A fitted model's guesses for known or invented materials

niobium carbide/α-Ga2O3 (11-20) stack by ML-r2SCAN with HSE06 band edges (remark: this method failed a lab check) -> Ec − EF at the interface 0.40 eV